# Predictions of a model fitted to DFT for real and hypothetical materials

ML-r2SCAN+rVV10 with HSE06 band edges run on Pnnm PtO2(010) on I-42d CuInS2(103) finished: valence band offset (film relative to the substrate) = -0.49 eV
ML-HSE run on ScN (scandium(III) nitride) [Fm-3m, no. 225], H interstitial (H_i) (remark: further charges may be stable) finished: (0/+) thermodynamic transition level above the valence band edge = 0.91 eV
ML-r2SCAN+rVV10 run on a-Si0.54Al0.36Ca0.1O1.72 (remark: a learned potential made the glass) finished: E = 80 GPa
ML-r²SCAN run on Mg0.63Co0.16Si0.1B0.11 metallic glass (remark: a learned potential made the glass; the modulus is about 15% above a fully relaxed glass's) finished: E = 61 GPa
ML-r²SCAN run on Sr3MgAg24F32 [R-3, no. 148] finished: ion-clamped dielectric constant = 3.66
ML-HSE run on Sc2S3 (discandium trisulfide) [C2/m, no. 12], Mn-for-Sc substitution (MnSc) (remark: further charges may be stable) finished: (−/0) thermodynamic transition level above the valence band edge = 0.98 eV
ML-HSE06+SOC run on Si1−xGex (x = 0.1875)/Si interface, coherently strained to (001)-oriented Si0.375Ge0.625 (remark: this method failed a lab check) finished: valence band offset (first layer relative to the second layer) = 0.09 eV
ML-r2SCAN+rVV10 run on cubic CdSe (111)A/orthorhombic SiS2 (100) (remark: this method failed a lab check) finished: work of separation per unit area = 0.21 J/m²
ML-r²SCAN run on Rb4Ba6Zr3Cu2S15 [P212121, no. 19] finished: predicted band gap = 1.73 eV
ML-DD-RSH-CAM run on KNbSe2 [Cm, no. 8], Se vacancy defect (VSe) (remark: further charges may be stable) finished: (0/+) thermodynamic transition level above the valence band edge = 0.40 eV
ML-HSE06+SOC run on InxGa1−xAs (x = 0.625)/Al0.0625Ga0.9375As0.75Sb0.25 interface, coherently strained to (001)-oriented InP (remark: this method failed a lab check) finished: conduction band offset (second layer relative to the first layer) = 0.40 eV
ML-r²SCAN run on NdCu3Pb4O12 [Im-3, no. 204] finished: shear modulus of elasticity = 54 GPa
ML-r²SCAN run on TaB deposited on BP (110) finished: interface energy per unit area = 2.50 J/m²
ML-HSE06+D3 run on Cs2ZrBr6 (cesium hexabromozirconate) [R-3, no. 148] finished: formation enthalpy = -1.85 eV atom⁻¹
ML-r2SCAN+U run on MgGe2O4 [C2/m, no. 12] finished: shear modulus of elasticity = 43.9 GPa
ML-r2SCAN+U run on Mg3As2Ta6O20 [P1, no. 1] finished: bulk modulus B0 = 120 GPa
ML-r2SCAN with HSE06 band edges run on LaPd3 deposited on ZnSe (110) (remark: this method failed a lab check) finished: φBn = 0.72 eV
ML-HSE06+SOC run on In0.875Ga0.125P0.6875Sb0.3125/AlxGa1−xSb (x = 0.8125) interface, coherently strained to (001)-oriented InAs (remark: this method failed a lab check) finished: conduction band offset (second layer relative to the first layer) = 0.95 eV
ML-r2SCAN+rVV10 run on C4H10N2O [P21/c, no. 14] finished: formation enthalpy = -0.28 eV atom⁻¹
ML-r2SCAN+rVV10 run on a-Sc0.39Si0.33Na0.28O1.385 (remark: a learned potential made the glass) finished: ρ = 2.93 g/cc
ML-r2SCAN+rVV10 run on As3SeTi3 [P21/m, no. 11], neutral As vacancy defect (VAs), As-rich finished: formation energy = 2.25 eV
ML-r²SCAN run on YSc6Ta2AlW [P-1] finished: Drude plasma energy ħΩ_p = 1.94 eV
ML-r2SCAN+U run on Sc2GaVO6 [Ibca, no. 73] (remark: without LO-TO splitting) finished: top zone-centre optical mode = 711 cm^-1
ML-r2SCAN+U and HSE06 run on Rb3Sr3Ta2CrFe3O15 [C2/m, no. 12] finished: ion-clamped dielectric constant = 4.32
ML-r2SCAN+U run on Sr2VSbO5 [Pbca, no. 61] finished: effective hole mass = 5.5 m₀
ML-r2SCAN+rVV10 with HSE06 band edges run on C49 ZrSi2 (021)/orthorhombic SrZrO3 (010) stack (remark: this method failed a lab check) finished: φBn = 1.53 eV
ML-r²SCAN run on Ca4MgSi2S3O6 [P-42m, no. 111], (101)-oriented surface finished: ionisation energy = 4.96 eV
ML-r²SCAN run on Mg6Zr7 [P1, no. 1] finished: predicted band gap = 0.00 eV
ML-r2SCAN+rVV10 run on amorphous Si62Al26Ca12 oxynitride with 42% N (remark: a learned potential made the glass) finished: energy of formation ΔEf = -2.24 eV atom⁻¹
ML-r2SCAN with HSE06 band edges run on Zn4O(PaO4)2 [P21/c, no. 14], W-for-Pa substitution (WPa) (remark: further charges may be stable) finished: (0/+) thermodynamic transition level above the valence band edge = 3.41 eV
ML-r²SCAN run on InGa26P27 [F-43m, no. 216], (100)-oriented surface finished: ionisation energy = 5.28 eV
ML-r²SCAN run on Ba2(CO3)F2 [Pbcn], neutral O vacancy, O-rich finished: formation energy = 4.85 eV